ML estimates for materials that may not exist (not simulated directly):

crystal & space group & case & theory & remark & result \\
\hline
Fm-3m Rh(111) on I-42d AgAlTe2(101) & - & - & ML-r2SCAN+rVV10 with HSE06 band edges & this method failed a lab check & n-type SBH 1.20 eV \\
MnNiP(101) slab & No. 62 & - & ML-r²SCAN & - & surface energy σ 1.43 J/m^2 \\
Ti3AlN & Pm-3m & (210) surface & ML-r²SCAN & - & surface energy σ 2.17 J/m^2 \\
Ca$_4$Zn$_3$Cu$_8$Ni$_9$ & No. 191 & - & ML-r²SCAN & - & incompressibility 115 GPa \\